# A fitted model's guesses for known or invented materials (not first-principles results)

1. SrSmGdTe2Se2 (P-1), at 300 K: ML-r2SCAN+rVV10 median speed of heat-carrying phonons 1.70 km s⁻¹
2. NdNO4 (C2/c), at 300 K: ML-r²SCAN median speed of heat-carrying phonons 2.72 km s⁻¹
3. AgC4O2N2H3S (C2/m), at 300 K: ML-r²SCAN median speed of heat-carrying phonons 2.09 km s⁻¹
4. HgSbS2Br (P21/m), at 300 K: ML-r2SCAN+rVV10 median speed of heat-carrying phonons 1.37 km s⁻¹
5. Zn3WN4 (I-42m), at 300 K: ML-r²SCAN median speed of heat-carrying phonons 2.89 km s⁻¹
6. Ca2FeAlAsO3 (P4/nmm), at 300 K: ML-r²SCAN median speed of heat-carrying phonons 3.40 km s⁻¹
7. Na2DyTcO6 (P21/c), at 300 K: ML-r2SCAN+U median speed of heat-carrying phonons 2.72 km s⁻¹
8. Ca2ZrO4 (Fddd), at 300 K: ML-r²SCAN median speed of heat-carrying phonons 3.35 km s⁻¹
9. CsCuHfS3 (Cmcm), at 300 K: ML-r²SCAN median speed of heat-carrying phonons 2.06 km s⁻¹
10. Y2OTe2 (F222), at 300 K: ML-r2SCAN+rVV10 median speed of heat-carrying phonons 1.93 km s⁻¹
11. YTm3Bi4S12 (P-6m2), at 300 K: ML-r²SCAN median speed of heat-carrying phonons 1.68 km s⁻¹
12. CrN2 (P-6m2), at 300 K: ML-r²SCAN median speed of heat-carrying phonons 6.09 km s⁻¹
13. Sr18Be2P9C2N7 (R-3), at 300 K: ML-r2SCAN+rVV10 median speed of heat-carrying phonons 2.54 km s⁻¹
14. OTe (P1), at 300 K: ML-r2SCAN+rVV10 median speed of heat-carrying phonons 1.80 km s⁻¹
15. Ba2YbTaO6 (Fm-3m), at 300 K: ML-r²SCAN median speed of heat-carrying phonons 2.47 km s⁻¹
16. BeSi2HgO5 (P42/mmc), at 300 K: ML-r²SCAN median speed of heat-carrying phonons 3.49 km s⁻¹